* Fe$_{2}$ScF$_{9}$ (P$\bar{3}$m1): ML-r2SCAN+U shifted to the HSE06 gap n (E ∥ c, λ = 589 nm) 1.5
* Mg$_{4}$IrAu$_{3}$ (P4/mmm): ML-DFT-r2SCAN predicted band gap in the presence of spin-orbit coupling 0.0 eV